Estimated by a model fitted to DFT

ferroelectric orthorhombic hafnium oxide, Al-for-Hf substitution paired with an interstitial Na atom; estimated HSE; binding energy (positive if they attract) (Al_Hf(-1) + Na_i(-1) → Al_Hf–Na_i(-2)): 0.38 eV
β-silicon carbide, Bi-for-Si substitution paired with a Sn-for-Si substitution; ML-estimated HSE; binding energy (positive if they attract) (between neutral defects): -0.16 eV
theta-Al2O3 (C2/m), K on Al's site next to W on Al's site; ML-estimated HSE; binding energy (positive if they attract) (Fermi level at the valence band's top): -0.59 eV
Si (Fd-3m), I migration by the interstitial mechanism, diamond-cubic, charge -1; surrogate r²SCAN; migration barrier: 1.3 eV
wurtzite aluminum nitride, O-for-N substitution paired with an Y-for-Al substitution; ML-predicted HSE (remark: shallow levels aren't counted); transition level above valence band (0/-1): 4.95 eV
HfZrO$_{4}$ (HZO) (#7), Ga-for-Hf substitution paired with a Si-for-Zr substitution, long-range-ordered alloy; ML-estimated HSE; binding energy (positive if they attract) (Fermi level at mid-gap): 0.49 eV